Values estimated by a neural network (not first-principles results)

Calculations on the (01-13) face of Fe4Al2O9 (P-3c1) with ML-r2SCAN yield a surface energy of 1.5 J m⁻².
With ML-HSE06, we obtain for La2TiO5 (Cmc21) a predicted bandgap of 5.1 eV.
Calculations on InSbSe3 (Pnma) with ML-r2SCAN and r2SCAN+rVV10 yield a static dielectric constant of 30.
Calculations on melt-quenched amorphous Si-Ta-O-N (cation ratio Si:Ta = 55:45, N/(N+O) = 0.12) with ML-r2SCAN (remark: a learned potential made the glass) yield an E_form of -2.7 eV/atom.
Calculations on amorphous Sb15Si21Se64 with ML-r2SCAN+rVV10 (remark: a learned potential made the glass) yield an E-modulus of 14 GPa.
Calculations on AgBi2PdO6 (P1) with ML-HSE06 yield a predicted bandgap of 1.1 eV.
With ML-HSE06, we obtain for MnCoCu3TePbS6 (Imma) a predicted bandgap of 0.0 eV.
Calculations on NbCoNiAl (F-43m) with ML-r2SCAN yield an elastic shear modulus of 83 GPa.